Predictions of a model fitted to DFT (not first-principles results)

Crystal; Symmetry; Theory; Atomic volume [Å³/atom]
FrTaO3; #221; ML-r2SCAN meta-GGA; 14.6
CdCoSnO4; #74; ML-r2SCAN+U; 12.7
Ti10SiBi6; P-31m; ML-r2SCAN meta-GGA; 19.8
RuPI3Cl3; #62; ML-r2SCAN+rVV10; 31.4
La7Sc15Ru14N; #10; ML-r2SCAN meta-GGA; 20.7
Y3BSe6; #36; ML-r2SCAN+rVV10; 24.3
C15H14N2OSe; #4; ML-r2SCAN+rVV10; 9.78
Dy3Rh4Au2; #12; ML-r2SCAN meta-GGA; 18.8
Cd3Zn12MnSe16; #217; ML-r2SCAN meta-GGA; 23.9
Mn2Pd7Sn3; #139; ML-r2SCAN meta-GGA; 16.6
PbZn6Pd7F42; #1; ML-r2SCAN meta-GGA; 12.8
Yb3Ta3Si4Pd6W42; #81; ML-r2SCAN meta-GGA; 16.1
Rb3TlS3; C2/m; ML-r2SCAN+rVV10; 33.9
K2YUS4; P2/m; ML-r2SCAN+rVV10; 26.0
CsNaZn2AsP; #156; ML-r2SCAN+rVV10; 24.2
SrNbO3F; #33; ML-r2SCAN meta-GGA; 14.2